Machine-learning estimates, not calculations

We ran surrogate r2SCAN+rVV10 on P6_3/m Nb3S4(10-10) on a P-62m Pt2Ge(10-10) substrate and found that its work of separation W_sep is 2.11 J/m^2. We ran surrogate r2SCAN+rVV10 on P6_3/mmc Zr(0001) on a Pnma YScO3(001) substrate (remark: this method failed a lab check: work of separation) and found that its work of separation W_sep is 2.33 J/m^2. When I-4 Ti3Ge(101) on a P6_3/mmc Ru(10-11) substrate is calculated with surrogate r2SCAN+rVV10, the work of separation W_sep is 5.11 J/m^2. When P6/mmm LaZn5(10-10) on a Fm-3m SrO(100) substrate is calculated with surrogate r2SCAN+rVV10 (remark: this method failed a lab check: work of separation), the work of separation W_sep is 0.92 J/m^2. When Pm-3m ThTe(110) on a Fm-3m RbBr(110) substrate is calculated with surrogate r2SCAN+rVV10 (remark: this method failed a lab check: work of separation), the work of separation W_sep is 0.56 J/m^2. We ran surrogate r2SCAN+rVV10 on Pm-3m ScAl3(110) on a Fm-3m Fe3Al(110) substrate and found that its work of separation W_sep is 3.38 J/m^2. We ran surrogate r2SCAN+rVV10 on I4/mmm CsAuCl3(112) on a Pnma Sr3SiO(100) substrate and found that its work of separation W_sep is 1.94 J/m^2. We ran surrogate r2SCAN+rVV10 on P-6m2 ZrTe(10-11) on a P6_3/mmc V2AlC(0001) substrate and found that its work of separation W_sep is 3.44 J/m^2. When I-42m NiSi3P4(102) on Pca21 ZrO2(100) is calculated with surrogate r2SCAN+rVV10, the work of separation W_sep is 1.05 J/m^2. When Pnma MoGe2(001) on Cmm2 V2MoO8(010) is calculated with surrogate r2SCAN+rVV10 (remark: this method failed a lab check: work of separation), the work of separation W_sep is 2.08 J/m^2. When Im-3m Mo(100) on an I-42d SiO2(001) substrate is calculated with surrogate r2SCAN+rVV10 (remark: this method failed a lab check: work of separation), the work of separation W_sep is 2.48 J/m^2. When P4_12_12 TeO2(101) on a Pnnm PtO2(010) substrate is calculated with surrogate r2SCAN+rVV10, the work of separation W_sep is 0.5 J/m^2. When P63/mmc CuScO2(10-10) on Pm-3m CsCl(110) is calculated with surrogate r2SCAN+rVV10, the work of separation W_sep is 0.42 J/m^2. When Pm-3n V3Si(100) on I41md TaP(103) is calculated with surrogate r2SCAN+rVV10, the work of separation W_sep is 3.38 J/m^2. We ran surrogate r2SCAN+rVV10 on Im-3m Mo(111) on a Pm-3m LaB6(111) substrate and found that its work of separation W_sep is 2.93 J/m^2. We ran surrogate r2SCAN+rVV10 on P4/nmm BiOBr(001) on a Pa-3 MgSe2(100) substrate and found that its work of separation W_sep is 0.22 J/m^2. We ran surrogate r2SCAN+rVV10 on P6_3/mcm Sc5Ge3(0001) on a Fm-3m SnTe(111) substrate (remark: this method failed a lab check: work of separation) and found that its work of separation W_sep is 2.07 J/m^2. When P4/mmm NbIr(101) on a P4/mbm RbAlF4(111) substrate is calculated with surrogate r2SCAN+rVV10 (remark: this method failed a lab check: work of separation), the work of separation W_sep is 0.69 J/m^2. We ran surrogate r2SCAN+rVV10 on Cmcm ScGe(001) on a P6_3/mmc Tm(10-10) substrate and found that its work of separation W_sep is 2.34 J/m^2. When F-43m CuCl(100) on a Fm-3m ZrO2(110) substrate is calculated with surrogate r2SCAN+rVV10, the work of separation W_sep is 0.86 J/m^2. When Pm-3m YZn(100) on a Fm-3m LiCl(100) substrate is calculated with surrogate r2SCAN+rVV10 (remark: this method failed a lab check: work of separation), the work of separation W_sep is 0.81 J/m^2. When Pm-3m PbTiO3(110) on a Fm-3m AgBr(100) substrate is calculated with surrogate r2SCAN+rVV10, the work of separation W_sep is 0.48 J/m^2. We ran surrogate r2SCAN+rVV10 on R-3m KPrO2(10-14) on R3c BiAlO3(11-20) and found that its work of separation W_sep is 1.14 J/m^2. When Pm-3m BaNbO3(100) on a Cmcm NiB(010) substrate is calculated with surrogate r2SCAN+rVV10, the work of separation W_sep is 2.56 J/m^2.